These calculated values have been blurred a little, so none is exact

When one N atom in place of a host O atom and an empty O lattice site side by side in rutile GeO2 is calculated with approximate HSE06, the binding energy (positive if they attract) (between neutral defects) is 0.9 eV.
When the Zn_Ga-Li_i pair in monoclinic Ga2O3 is calculated with approximate HSE06, the pair binding energy at total charge +2 is -0.46 eV.
We ran approximate HSE06 on a complex of Mg substituting for Zr and C at a site normally held by O at nearest-neighbour separation in monoclinic ZrO2 and found that its ε(-2/-4) above the valence band maximum is 3.47 eV.
When the Al_In-Si_In pair in c-In2O3 is calculated with approximate HSE06, the +2/+1 charge-state transition energy above the VBM is 0.42 eV.
We ran approximate HSE06 on the F_O-N_O complex in theta-Al2O3 and found that its binding energy (positive if they attract) (F_O(-1) + N_O(-1) → F_O–N_O(-2)) is 0.01 eV.
We ran approximate HSE06 on a La_Hf substitution next to Y on the Hf site in HfZrO4 [Pc] (an ordered alloy) and found that its charge-neutral pair binding energy is 0.57 eV.
We ran approximate HSE06 on a complex of the Sn vacancy and Nb occupying one Sn site at nearest-neighbour separation in tetragonal rutile SnO2 (remark: Nb_Sn–v_Sn(+1) can rearrange into a lower defect; the host may rearrange around Nb_Sn–v_Sn(+1); the host may rearrange around Nb_Sn–v_Sn(0); Nb_Sn–v_Sn can rearrange into a lower defect) and found that its +1/0 thermodynamic level (from VBM) is 1.07 eV.
When a complex of O replacing a N atom and a V_Si vacancy in orthorhombic Si2N2O is calculated with approximate HSE06 (remark: O_N–v_Si can rearrange into a lower defect), the ε(-1/-2) above the valence band maximum is 3.24 eV.